| formula | theory | ideal work of separation (unrelaxed) [J m⁻²] |
|---|---|---|
| Tl(0001)–single-layer ZrS₃ interface | ML-r2SCAN+rVV10 | 0.48 |
| PtTe₂–single-layer GaTe interface | ML-r2SCAN+rVV10 | 0.24 |
| Mo(111)–single-layer PtS₂ interface | ML-r2SCAN+rVV10 | 4.37 |
| Ag(110)–single-layer MoSe₂ interface | ML-r2SCAN+rVV10 | 0.77 |
| monolayer phosphorene on ZrSiS | ML-r2SCAN+rVV10 | 0.31 |
| monolayer WSe2 on Sb(0001) | ML-r2SCAN+rVV10 | 0.26 |
| AuAl₂(111)–single-layer antimonene interface | ML-r2SCAN+rVV10 | 0.87 |
| HfN(100)–single-layer TiS₃ interface | ML-r2SCAN+rVV10 | 3.55 |
| monolayer BiOI on graphite | ML-r2SCAN+rVV10 | 0.26 |
| Sc(0001)–single-layer BiOCl interface | ML-r2SCAN+rVV10 | 5.37 |
| monolayer TiS3 on As(0001) | ML-r2SCAN+rVV10 | 0.32 |
| Zr(0001)–single-layer PbI₂ interface | ML-r2SCAN+rVV10 | 2.90 |
| Ru(11-20)–single-layer GeSe interface | ML-r2SCAN+rVV10 | 5.01 |
| Nb(100)–single-layer PdS₂ interface | ML-r2SCAN+rVV10 | 6.98 |
| ZrSiS–single-layer GaSe interface | ML-r2SCAN+rVV10 | 0.27 |
| Pb(110)–single-layer arsenene interface | ML-r2SCAN+rVV10 | 0.42 |
| ZrTe₂–single-layer SnSe interface | ML-r2SCAN+rVV10 | 0.34 |
| Co(10-10)–single-layer SnO interface | ML-r2SCAN+rVV10 | 1.62 |
| NbC(100)–single-layer antimonene interface | ML-r2SCAN+rVV10 | 0.76 |
| Tl(0001)–single-layer ZrS₂ interface | ML-r2SCAN+rVV10 | 0.64 |
| Rh(110)–single-layer GeS interface | ML-r2SCAN+rVV10 | 4.39 |
| RuAl(110)–single-layer MoTe₂ interface | ML-r2SCAN+rVV10 | 1.53 |
| Cu(110)–single-layer MoSi₂N₄ interface | ML-r2SCAN+rVV10 | 0.52 |
| PtTe–single-layer GaSe interface | ML-r2SCAN+rVV10 | 0.28 |
| HfSiS–single-layer WSSe (S side down) interface | ML-r2SCAN+rVV10 | 0.29 |
| 1T-TaSe₂–single-layer BiOBr interface | ML-r2SCAN+rVV10 | 0.23 |
| PtTe–single-layer HfSe₂ interface | ML-r2SCAN+rVV10 | 0.29 |
| Rh(111)–single-layer WSe₂ interface | ML-r2SCAN+rVV10 | 1.26 |
| TiS₂–single-layer BiOBr interface | ML-r2SCAN+rVV10 | 0.23 |
| NiAl(110)–single-layer MoS₂ interface | ML-r2SCAN+rVV10 | 0.82 |
| Co(0001)–single-layer α-In₂Se₃ (tetrahedral In down) interface | ML-r2SCAN+rVV10 | 2.00 |
| Mo(100)–single-layer PbI₂ interface | ML-r2SCAN+rVV10 | 2.60 |